ML-r2SCAN predicts that a-Si$_{0.68}$Mg$_{0.26}$Ti$_{0.06}$O$_{1.74}$ (remark: a learned potential made the glass) has a predicted band gap E$_{g}$ including band-tail states of 3.27 eV.